Estimates, from a fitted model

# ML-estimated highest phonon frequency [cm-1]; ML-estimated enthalpy of formation ΔH_f [eV per atom]
CsReSe4 [#88]: 320 -0.59
Br4CuK2: 250 -1.4
Li3Ga4F15: 650 -3.1
Cs2H6InK: 1500 -0.26
TbZn3P3: 340 -0.75
BK: 950 0.08
ordered Al0.5In0.5S: 480 -1.0
Li2MnMo2O8: 920 -2.2
B4O12SmY3: 1300 -3.4
IrPbS4: 420 -0.41
As2MgSn [#122]: 300 -0.37
Ga2K5Mn6O18: 740 -2.0
LiH3NCl: 2700 -0.9
HgPS0.44Ba2.56: 220 -1.1
Ag2CdGeSe4: 280 -0.35
Al6MnO12Sr2: 950 -3.3
InSb0.95N0.05: 290 -0.11
Ba2O12Rb2S3 [#198]: 1200 -2.3
NiO6RuZn2 [#14]: 680 -1.4
Ta0.9Nb0.1: 190 -0.04
CdCeSe4Yb: 220 -1.7
AgNOTi: 750 -1.5
Gd4P3: 280 -1.5
AsSnTi: 280 -0.60
CuNa2O8W2: 950 -2.1
AgPtS4 [#13]: 410 -0.23
Pr0.1Dy0.9: 130 -0.06
TeMn2O4: 720 -1.7
AlI6K3O18: 870 -1.0
Bi4Na2S7: 260 -0.59
Bi2S2Te [#166]: 230 -0.27
CuCrMg0.6Mn1.4Se6: 300 -0.64